Estimates from a network trained on simulations for known or invented materials (not calculations):

Crystal  Symmetry  System  Theory  Remark  Result
amorphous As21Se79  -  -  ML-r2SCAN+rVV10  a learned potential made the glass  Young's modulus 13 GPa
Cd2GeAs4  Pnma  silver interstitial (Ag_{i})  an ML model of the study of a defect (r2SCAN, against HSE06's band edges)  further charges may be stable  defect's formation energy in mid-gap, under the growth that favours it 1.0 eV
K2PdCl6(111) on a BaSnO3(100) substrate  -  -  ML-r2SCAN+rVV10 with HSE06 band edges  -  valence offset (film less substrate) -0.8 eV
CuNbS3  Pnma  N on S's site, in the growth that favours it most  ML-r2SCAN with HSE06 band edges  further charges may be stable  formation energy with Fermi level in mid gap 2.2 eV
Ca2FeSbO6  P21/c  -  ML-hybrid DFT (HSE06)  -  electronic permittivity 4.2
amorphous Ge0.79Zn0.13Si0.08O1.87  -  -  ML-r2SCAN+rVV10  a learned potential made the glass  Young's modulus 48 GPa
Sb2IrAl3(10-11) surface  P6_3/mmc  -  ML-DFT (r2SCAN)  -  surface energy 0.7 J/m2
Ba4SrCa7O12  P-3m1  -  ML-r2SCAN+rVV10  without LO-TO splitting  top optical phonon 523 cm-1
Pt with Sr in solid solution (800 K)  -  -  ML-DFT (r2SCAN)  -  free energy of segregation to grain boundaries -1.5 eV
Ca5NpTa2O13  P-1  -  ML-DFT (r2SCAN)  -  shear modulus 68 GPa
amorphous In54Ga28Si18 oxide  -  -  ML-r2SCAN+rVV10  a learned potential made the glass  formation energy -2.1 eV/atom
LaCo2Pd  R-3m  neutral La vacancy, La-rich  ML-DFT (r2SCAN)  -  defect formation energy 2.9 eV
ordered SnTe3.6Se2S2.4W3  C2  -  ML-r2SCAN+rVV10  -  hole mass 0.9 m_e
La6Pd5Ag  Immm  (001) surface  ML-RPBE  -  adsorption energy of H by RPBE -0.5 eV
Li2Ca6Mg3HfS12(10-2) surface  Cm  -  ML-r2SCAN+rVV10  -  surface energy 0.6 J/m2
AgMg2InS4  I-42m  aluminum at the magnesium position (AlMg), growth conditions most conducive to defect formation  ML-r2SCAN with HSE06 band edges  further charges may be stable  formation energy with Fermi level in mid gap 0.1 eV
Pbca HfO2(010) on R-3m CuRhO2(01-12)  -  -  ML-r2SCAN+rVV10 with HSE06 band edges  -  valence offset (film less substrate) -2.3 eV
Ge10Se17F6  C2  -  ML-hybrid DFT (HSE06)  -  estimated band gap 2.4 eV
largely disordered Ca3Au on amorphous ZrO2 with 7 O/nm² between them  -  -  ML-DFT (r2SCAN)  a learned potential made the glass; this method failed a lab check  effective work function 3.6 eV
MgP2O6  C2/m  lithium at the magnesium position (LiMg)  ML-hybrid DFT (HSE06)  further charges may be stable  transition level above valence band (+1/0) 0.0 eV
K8Rb2HClO17  P21/c  (100) surface, from the bulk band edges  ML-hybrid DFT (HSE06)  -  ionization energy 4.6 eV
amorphous Nb39Ge17Al10S27Se7  -  -  ML-hybrid DFT (HSE06)  a learned potential made the glass  estimated gap without tail states 2.7 eV
BeSiAsP  Cc  tin at the arsenic position (SnAs), growth conditions most conducive to defect formation  ML-r2SCAN with HSE06 band edges  further charges may be stable  formation energy with Fermi level in mid gap 1.7 eV
Ti8Rh  Pnnm  (100) surface  ML-DFT (r2SCAN)  -  work function 4.0 eV
In0.3125Ga0.6875As0.375Sb0.625/AlAs0.5625Sb0.4375 on GaSb(001)  -  -  ML-HSE06+SOC  this method failed a lab check  electron barrier from the first layer into the second 0.5 eV
Cu3NbS4  P-43m  nickel at the niobium position (NiNb), growth conditions most conducive to defect formation  ML-r2SCAN with HSE06 band edges  further charges may be stable  formation energy with Fermi level in mid gap 1.1 eV
LiCu3H  Pm-3m  -  ML-DFT (r2SCAN)  -  estimated band gap 0.0 eV
ordered Rb0.5K0.5NO3  P2_1/c  -  ML-DFT (r2SCAN)  -  bulk modulus 19 GPa
Ga0.9375In0.0625N/Al0.75In0.25N, strained to Al0.5625Ga0.4375N (0001)  -  -  ML-HSE06+SOC  this method failed a lab check  electron barrier from the first layer into the second 0.2 eV
β-In0.25Al0.75GaO3/β-Ga1.25Al0.75O3, strained to β-AlIn0.25Ga0.75O3 (001)  -  -  an ML model of a dielectric-dependent hybrid+SOC  this method failed a lab check  electron barrier from the first layer into the second 0.2 eV
amorphous Zr0.53Ta0.29La0.18O2.055  -  -  ML-DFT (r2SCAN)  a learned potential made the glass  static dielectric constant 23
Ba3GaSb3(401) surface  Cmce  -  ML-r2SCAN+rVV10  -  ionization energy 3.2 eV